Neural-network predictions (not calculations):

At the ML-DFT-r2SCAN level, BaZnPtTe3 (space group #36) shows a predicted band gap of 0.22 eV. According to ML-r2SCAN+rVV10 with HSE06 band edges, F-43m ZnTe(110) on R-3m BaTiF6(01-12) has a VBM of ZnTe relative to BaTiF6 of 5.45 eV. At the ML-r2SCAN+rVV10 level, C22H14Cl2O (space group Pc) shows an effective mass of electrons of 5.9 m_e. At the ML model of a learned potential level, amorphous Ge89Y11 oxynitride with 21% N shows a density (d) of 3.93 g cm⁻³.